crystal & symmetry & case & functional & remark & result \\
\hline
orthorhombic Rb$_{2}$SnCl$_{4}$·H$_{2}$O & Pnma & - & ML-DFT-r2SCAN & - & electronic permittivity 2.90 \\
Au(100) [Fm$\bar{3}$m]/XeIF$_{7}$(112) [I4/m], coincidence cell 4 & - & - & ML-r2SCAN+rVV10 with HSE06 band edges & this method failed a lab check & electron barrier 0.72 eV \\
Bi23Pb2S24Br23 & P1 & - & ML-HSE06+D3 & - & estimated band gap 1.99 eV \\
Ca10Nb12P9N9 & I-4 & - & ML-DFT-r2SCAN & - & phonon-limited resistivity at 300 K 125 μΩ cm \\
I4/mmm CaO2(001) on P42/mnm SnO2(101), fit 3 & - & - & ML-r2SCAN+rVV10 with HSE06 band edges & - & valence offset (film less substrate) 1.48 eV \\
ZrPtAl3 & P2/c & - & ML-DFT-r2SCAN & - & plasma frequency 3.34 eV \\
Sc5NbN6 & P-3m1 & (10-10) surface & ML-RPBE & - & adsorption energy of H by RPBE -0.72 eV \\
rhombohedral KHf$_{3}$N$_{4}$ & R$\bar{3}$m & - & ML-DFT-r2SCAN & - & formation energy -1.67 eV per atom \\
monoclinic BaCa$_{3}$Th$_{4}$S$_{12}$ & Pm & - & ML-r2SCAN+rVV10 & - & formation energy -2.35 eV per atom \\
trigonal TmSc$_{10}$NbTe$_{16}$ & P$\bar{3}$ & - & ML-DFT-HSE06 & 4f levels left out & estimated band gap 0.40 eV \\
crystalline Ta on amorphous HfSiO4 & - & - & ML-DFT-r2SCAN & a learned potential made the glass & unrelaxed work of separation 2.56 J/m² \\
CoGa on top of AlN(000$\bar{1}$) & - & - & ML-DFT-r2SCAN & - & interface energy 1.71 J/m² \\
orthorhombic Cu$_{3}$Al$_{2}$ & Fdd2 & - & ML-DFT-r2SCAN & - & plasma frequency 5.87 eV \\
In$_{0.6875}$Al$_{0.125}$Ga$_{0.1875}$As$_{0.875}$Sb$_{0.125}$/In$_{0.9375}$Al$_{0.0625}$As heterojunction, (001) orientation, at the in-plane lattice constant of InAs & - & - & ML-HSE06 + spin-orbit coupling & this method failed a lab check & hole barrier from the first layer into the second 0.14 eV \\
(H3O)MgCl3 & P-1 & - & ML-r2SCAN and r2SCAN+rVV10 & - & electronic permittivity 2.52 \\
rhombohedral Be$_{4}$Mo$_{2}$CN$_{4}$ & R3m & - & ML-DFT-r2SCAN & - & electron effective mass 0.69 electron masses \\
amorphous La48Ga27Hf15Si10 oxide & - & - & ML-r2SCAN with HSE06's shift & a learned potential made the glass; this method failed a lab check & estimated Tauc gap 5.26 eV \\
KBSiTiO$_{x}$ glass (K:B:Si:Ti = 49:29:16:6) & - & - & ML-r2SCAN+rVV10 & a learned potential made the glass & Young's modulus 28.6 GPa \\
Y$_{3}$Tl/amorphous ZrO$_{2}$ stack & - & - & ML-DFT-r2SCAN & a learned potential made the glass & unrelaxed work of separation 4.20 J/m² \\
BaO$_{2}$(001) [I4/mmm]/PbS(100) [Fm$\bar{3}$m] & - & - & ML-r2SCAN+rVV10 & this method failed a lab check & work of separation 0.47 J/m² \\
rhombohedral FeLaO$_{3}$ (0001) surface & R$\bar{3}$c & - & ML-DFT-r2SCAN & - & ionization energy 4.56 eV \\
InSnZnSiO$_{x}$ glass (In:Sn:Zn:Si = 60:23:9:8) & - & - & ML-r2SCAN+rVV10 & a learned potential made the glass & density 6.39 g/cm³ \\
hexagonal Sc$_{2}$S$_{2}$InBa & P$\bar{6}$m2 & - & ML-DFT-r2SCAN & - & bulk modulus 62 GPa \\
cubic Pb$_{7}$GaTe$_{8}$ (100) surface & Fm$\bar{3}$m & - & an ML model of the study of adsorption in HSE06 (starting from r2SCAN+rVV10's structures) & - & adsorption energy of O by HSE06 1.66 eV \\